Values estimated by a neural network for known or invented materials.

When orthorhombic YFeO₃(110) covered by cubic ZnGa₂O₄(111) is calculated with ML-r2SCAN+rVV10 with HSE06 band edges, the valence band lineup (ZnGa₂O₄ measured from YFeO₃) is -0.61 eV. When tetragonal Ca₄Sb₂O(001) covered by rhombohedral BaTiO₃(112̄0) is calculated with ML-r2SCAN+rVV10 with HSE06 band edges, the valence band lineup (BaTiO₃ measured from Ca₄Sb₂O) is -3.70 eV. When Ibam SiSe2(010) on P-4m2 InGaP2(001) [zincblende (100)], fit 2 is calculated with ML-r2SCAN+rVV10 with HSE06 band edges, the valence band lineup (SiSe₂ measured from InGaP₂) is -1.87 eV. We ran ML-r2SCAN+rVV10 with HSE06 band edges on tetragonal ZnF₂(100) covered by trigonal MgI₂(0001) and found that its valence band lineup (MgI₂ measured from ZnF₂) is 3.59 eV. When orthorhombic Ca₂SiO₄(010) covered by triclinic In₄Sn₃O₁₂(100) is calculated with ML-r2SCAN+rVV10 with HSE06 band edges, the valence band lineup (In₄Sn₃O₁₂ measured from Ca₂SiO₄) is -0.40 eV. When cubic Ca₂Ta₂O₇(100) covered by hexagonal BeO(112̄0) is calculated with ML-r2SCAN+rVV10 with HSE06 band edges, the valence band lineup (BeO measured from Ca₂Ta₂O₇) is -2.52 eV. We ran ML-r2SCAN+rVV10 with HSE06 band edges on tetragonal CoF₂(100) covered by rhombohedral Sr₂NI(101̄4) and found that its valence band lineup (Sr₂NI measured from CoF₂) is 2.49 eV. When cubic LiI(110) covered by rhombohedral YOF(011̄2), lattice match 3 is calculated with ML-r2SCAN+rVV10 with HSE06 band edges, the valence band lineup (YOF measured from LiI) is -2.35 eV. When hexagonal Li₃P(0001) covered by cubic ZnS(100) is calculated with ML-r2SCAN+rVV10 with HSE06 band edges, the valence band lineup (ZnS measured from Li₃P) is -1.27 eV. We ran ML-r2SCAN+rVV10 with HSE06 band edges on orthorhombic LiC(101) covered by tetragonal Bi₂O₂Se(101), lattice match 2 and found that its valence band lineup (Bi₂O₂Se measured from LiC) is 1.87 eV. We ran ML-r2SCAN+rVV10 with HSE06 band edges on hexagonal CuScO₂(112̄0) covered by rhombohedral GeTe(112̄0) and found that its valence band lineup (GeTe measured from CuScO₂) is 1.50 eV. We ran ML-r2SCAN+rVV10 with HSE06 band edges on trigonal SrMg₂As₂(101̄1) covered by tetragonal AlInAs₂(001) [zincblende (100)] and found that its valence band lineup (AlInAs₂ measured from SrMg₂As₂) is 0.18 eV. We ran ML-r2SCAN+rVV10 with HSE06 band edges on F-43m InSb(111)A on Fd-3m Ge(111) and found that its valence band lineup (InSb measured from Ge) is -0.16 eV. We ran ML-r2SCAN+rVV10 with HSE06 band edges on orthorhombic BaZnF₄(010) covered by tetragonal KN₃(112) and found that its valence band lineup (KN₃ measured from BaZnF₄) is 3.13 eV. When tetragonal KAgO(101) covered by trigonal BaMg₂As₂(0001) is calculated with ML-r2SCAN+rVV10 with HSE06 band edges, the valence band lineup (BaMg₂As₂ measured from KAgO) is 2.01 eV. We ran ML-r2SCAN+rVV10 with HSE06 band edges on tetragonal CuBS₂(103) covered by tetragonal BaTe₂(101) and found that its valence band lineup (BaTe₂ measured from CuBS₂) is 0.76 eV. When tetragonal BaSe₃(001) covered by tetragonal Sr₄P₂O(001) is calculated with ML-r2SCAN+rVV10 with HSE06 band edges, the valence band lineup (Sr₄P₂O measured from BaSe₃) is 0.97 eV. When cubic Cu₂O(111) covered by orthorhombic BaI₂(100) is calculated with ML-r2SCAN+rVV10 with HSE06 band edges, the valence band lineup (BaI₂ measured from Cu₂O) is -1.40 eV. When cubic CdSe(100) covered by trigonal MgI₂(0001) is calculated with ML-r2SCAN+rVV10 with HSE06 band edges, the valence band lineup (MgI₂ measured from CdSe) is -1.47 eV. When monoclinic Ca₃WO₆(001) covered by cubic RbAu(110) is calculated with ML-r2SCAN+rVV10 with HSE06 band edges, the valence band lineup (RbAu measured from Ca₃WO₆) is 3.01 eV. When tetragonal AgGaS₂(110) covered by cubic Li₂O(111) is calculated with ML-r2SCAN+rVV10 with HSE06 band edges, the valence band lineup (Li₂O measured from AgGaS₂) is -0.56 eV. We ran ML-r2SCAN+rVV10 with HSE06 band edges on cubic NaBr(100) covered by rhombohedral GeTe(112̄0) and found that its valence band lineup (GeTe measured from NaBr) is 2.37 eV. When rhombohedral CdCN₂(011̄2) covered by tetragonal CdZnTe₂(100) [zincblende (110)] is calculated with ML-r2SCAN+rVV10 with HSE06 band edges, the valence band lineup (CdZnTe₂ measured from CdCN₂) is 0.80 eV. We ran ML-r2SCAN+rVV10 with HSE06 band edges on cubic SrTiO₃(110) covered by orthorhombic Ag₃PS₄(010) and found that its valence band lineup (Ag₃PS₄ measured from SrTiO₃) is 1.40 eV.